Nb₂O₃ (#11) was studied in ML-r²SCAN+rVV10, where its G equals 103 GPa. CoCl₂O₆ (#4) was studied in ML-r²SCAN and HSE06, where its static dielectric constant equals 5.0. Within ML-r²SCAN+rVV10, two-layer LuOI (remark: this method failed a lab check) is found to have a work of separation of 0.26 J m-2. SbLa₃O₆ (#5) was studied in ML-DFT (r2SCAN), where its static dielectric constant equals 19. Within ML-DFT (r2SCAN), Sn₁₄Ta₇Zr₆Li₇N₃₅ (#127) is found to have a formation energy from the elements of -0.8 eV/atom. a-(HfO₂)₀.₅₁₆(MgO)₀.₄₃₂(Y₂O₃)₀.₀₅₃ was studied in ML-DFT (r2SCAN) (remark: a learned potential made the glass), where its dielectric constant κ (static) equals 16. Within ML-DFT (r2SCAN), La₄O₄Se₂S (#38) (for T = 300 K) is found to have an isotopically pure lattice thermal conductivity of 4 W m⁻¹ K⁻¹. A (211) slab of Be₃Zn₂MgTe₆ (#122) was studied in an ML model of the study of adsorption in HSE06 (starting from r²SCAN+rVV10's structures), where its HSE06 adsorption energy of O equals 0.6 eV. Within ML-r²SCAN with HSE06 band edges, a film of Ta₃Sb on SiGe (100) (remark: this method failed a lab check) is found to have a barrier height Φ_Bn of 0.6 eV. Within ML-r²SCAN with HSE06 band edges, Si on As's site in ZnAs2 (P43212) (in the growth that favours it most) (remark: further charges may be stable) is found to have a midgap formation energy of 1.1 eV. Within ML-r²SCAN+rVV10, Fd-3m Si(110) on I-42m Cu2ZnGeSe4(001) (remark: this method failed a lab check) is found to have a work of separation of 1.1 J m-2. Within ML-r²SCAN+rVV10 with HSE06 band edges, the orthorhombic BaPd (010)/orthorhombic Sb₂S₃ (100) contact (remark: this method failed a lab check) is found to have a barrier height Φ_Bn of 0.3 eV.